Properties predicted by machine learning (not calculations)

With ML-r2SCAN+rVV10 with HSE06 band edges, we obtain for Ir(111) on YAlO3(100) (orthorhombic perovskite structure) a Schottky barrier Φ_n of 3.83 eV.
With ML-r2SCAN+rVV10 with HSE06 band edges, we obtain for V(110) on Sr-ended SrHfO3(010) (orthorhombic perovskite structure) a Schottky barrier Φ_n of 1.26 eV.